Estimated by a model fitted to DFT

1. film of tetragonal Hf3Ge2 (100) on hexagonal MoC (10-10): ML-predicted r²SCAN+rVV10 interfacial work of separation 3.88 J m⁻²